Surrogate-model predictions

compound; theory; remark; work of separation [J/m²]
NdS(100) [Fm-3m]/Sn(100) [I4_1/amd] interface; ML-r2SCAN+rVV10; -; 1.17
FeNi(001) [P4/mmm]/Ni3B(010) [Pnma] interface; ML-r2SCAN+rVV10; -; 4.92
Cu(001) on LiTaO3(11−20) (lithium niobate structure); ML-r2SCAN+rVV10; this method failed a lab check: a work of adhesion's change between two substrates; 0.97
F-43m BeS(110) on I4/mmm Sr4P2O(101); ML-r2SCAN+rVV10; -; 0.59
Nb3Ge(100) [Pm-3n]/ZrN(100) [Fm-3m] interface; ML-r2SCAN+rVV10; -; 2.67
Li(110) [Im-3m]/Ni3P(101) [I-4] interface; ML-r2SCAN+rVV10; -; 2.47
Pt6Si5(001) [P2_1/m]/Ba2BiSbO6(01-12) [R-3] interface; ML-r2SCAN+rVV10; this method failed a lab check: work of separation; 1.47
Ta(100) [Im-3m]/MgSiAs2(001) [I-42d] interface; ML-r2SCAN+rVV10; this method failed a lab check: work of separation; 3.26
P-3m1 CaMg2As2(0001) on R-3c Ga2O3(01-12); ML-r2SCAN+rVV10; -; 1.57
ErAs(100) [Fm-3m]/RuAs2(010) [Pnnm] interface; ML-r2SCAN+rVV10; this method failed a lab check: work of separation; 1.11
ZrSi2(001) [Cmcm]/PdCu3(110) [Pm-3m] interface; ML-r2SCAN+rVV10; -; 3.38
Ta3Al2C(100) [P4_132]/CaO2(001) [I4/mmm] interface; ML-r2SCAN+rVV10; this method failed a lab check: work of separation; 6.91
ZrAl3(101) [I4/mmm]/AgAlSe2(101) [I-42d] interface; ML-r2SCAN+rVV10; this method failed a lab check: work of separation; 1.59
P63/mmc Zn(0001) on Fm-3m Pt(110); ML-r2SCAN+rVV10; -; 4.14
TiSi2(010) [Fddd]/YbSi2(11-20) [P6/mmm] interface; ML-r2SCAN+rVV10; -; 1.82
NiB(110) [Cmcm]/TiSi2(111) [Fddd] interface; ML-r2SCAN+rVV10; -; 3.54